{"formula": "a-Se37Ge25S19Te19", "xc": "ML-hybrid DFT (HSE06)", "remark": "a learned potential made the glass", "predicted band gap excluding tail states [eV]": 2.1}
{"formula": "a-SiO2-Al2O3-TiO2 (molar ratio 67.1:24.2:8.7)", "xc": "ML-DFT (r2SCAN)", "remark": "a learned potential made the glass", "predicted band gap E_g including band-tail states [eV]": 3.2}
{"formula": "a-Si-Al-Y-O-N (cation ratio Si:Al:Y = 45:30:25, N/(N+O) = 0.05)", "xc": "ML-hybrid DFT (HSE06)", "remark": "a learned potential made the glass", "predicted band gap E_g including band-tail states [eV]": 5.1}
{"formula": "amorphous As84Al16 oxynitride with 22% N", "xc": "ML-DFT (r2SCAN)", "remark": "a learned potential made the glass", "predicted band gap E_g including band-tail states [eV]": 2.7}
{"formula": "amorphous Sb55Al45 oxynitride with 36% N", "xc": "ML-hybrid DFT (HSE06)", "remark": "a learned potential made the glass", "predicted band gap E_g including band-tail states [eV]": 2.8}
{"formula": "a-SiO2-Al2O3-TiO2-La2O3 (molar ratio 68.3:17.7:9.8:4.3)", "xc": "ML-hybrid DFT (HSE06)", "remark": "a learned potential made the glass", "predicted band gap E_g including band-tail states [eV]": 4.7}
{"formula": "a-S56Si34Se10", "xc": "ML-r2SCAN+D3", "remark": "a learned potential made the glass", "predicted band gap excluding tail states [eV]": 2.9}
{"formula": "a-Se55Te25As12Ge8", "xc": "ML-r2SCAN+D3", "remark": "a learned potential made the glass", "predicted band gap excluding tail states [eV]": 1.4}
{"formula": "amorphous Y53Si47 oxynitride with 13% N", "xc": "ML-hybrid DFT (HSE06)", "remark": "a learned potential made the glass", "predicted band gap E_g including band-tail states [eV]": 4.8}
{"formula": "amorphous Si79Al12La9 oxide", "xc": "ML-hybrid DFT (HSE06)", "remark": "a learned potential made the glass", "predicted band gap E_g including band-tail states [eV]": 5.8}
{"formula": "a-Se40Te37Si23", "xc": "ML-r2SCAN+D3", "remark": "a learned potential made the glass", "predicted band gap excluding tail states [eV]": 1.5}
{"formula": "amorphous Sb23S61Se16", "xc": "ML-r2SCAN+D3", "remark": "a learned potential made the glass", "predicted band gap excluding tail states [eV]": 1.3}
{"formula": "a-Si42Te35S18Sb5", "xc": "ML-r2SCAN+D3", "remark": "a learned potential made the glass", "predicted band gap excluding tail states [eV]": 1.5}
{"formula": "a-Se54Ge32Ga14", "xc": "ML-r2SCAN+D3", "remark": "a learned potential made the glass", "predicted band gap excluding tail states [eV]": 1.7}
{"formula": "amorphous Si69Th31 oxide", "xc": "ML-DFT (r2SCAN)", "remark": "a learned potential made the glass", "predicted band gap E_g including band-tail states [eV]": 4.5}
{"formula": "a-Si0.52La0.42Ta0.06O0.91N0.61", "xc": "ML-hybrid DFT (HSE06)", "remark": "a learned potential made the glass", "predicted band gap E_g including band-tail states [eV]": 4.0}
{"formula": "a-Si0.92La0.08O1.55N0.27", "xc": "ML-hybrid DFT (HSE06)", "remark": "a learned potential made the glass", "predicted band gap E_g including band-tail states [eV]": 4.8}
{"formula": "a-Si0.88Sr0.12O1.14N0.49", "xc": "ML-DFT (r2SCAN)", "remark": "a learned potential made the glass", "predicted band gap E_g including band-tail states [eV]": 3.5}
{"formula": "a-S50Se41Sb9", "xc": "ML-r2SCAN+D3", "remark": "a learned potential made the glass", "predicted band gap excluding tail states [eV]": 1.6}
{"formula": "a-SrO-SiO2 (molar ratio 59:41)", "xc": "ML-hybrid DFT (HSE06)", "remark": "a learned potential made the glass", "predicted band gap E_g including band-tail states [eV]": 5.1}
{"formula": "a-Se62Ge29Ga5Sb4", "xc": "ML-hybrid DFT (HSE06)", "remark": "a learned potential made the glass", "predicted band gap excluding tail states [eV]": 2.1}
{"formula": "a-Si0.94Ti0.06O1.56N0.3", "xc": "ML-DFT (r2SCAN)", "remark": "a learned potential made the glass", "predicted band gap E_g including band-tail states [eV]": 2.5}
{"formula": "a-Y0.64Si0.36O1.53N0.1", "xc": "ML-DFT (r2SCAN)", "remark": "a learned potential made the glass", "predicted band gap E_g including band-tail states [eV]": 4.0}
{"formula": "a-Sb46Se24S18Si12", "xc": "ML-hybrid DFT (HSE06)", "remark": "a learned potential made the glass", "predicted band gap excluding tail states [eV]": 1.7}